Wherever a method is named below, the value is a machine-learned estimate of what it would give, not a calculation or measurement. Some random noise has been added.

Our ML-predicted r2SCAN+rVV10 estimate of the impurity-modified work of separation for Zn(0001) on antifluorite-type Li2O(110) with 8.5e14 N atoms per square centimetre trapped beneath the film (remark: this method failed a lab check: a work of adhesion's change between two substrates) is 0.6 J/m².
The ML-predicted r2SCAN+rVV10 data give the separation energy per unit area (after relaxation, impurity kept on the side that minimizes the energy) for the interface between Tl(0001) and OsB2(110) (ruthenium diboride structure) containing N at 1.33 monolayer coverage (remark: this method has passed no lab check, and failed one on pairs that react) as 0.9 J/m2.
The ML-predicted r2SCAN data give the relaxed separation work (lower of the values for leaving the impurity on the film or on the substrate) for β-silicon nitride-type Si3N4(0001) covered first with 2.7 atoms of O per square nanometre and then with Pd(001) (remark: not checked against measurements) as 1.43 J/m².
For the interface between Mo(110) and rhombohedral perovskite-type LaAlO3(10-10) containing 10.0 O atoms per square nanometre (remark: not checked against measurements), we find the ML-predicted r2SCAN work of separation after relaxation to be 0.89 J/m².
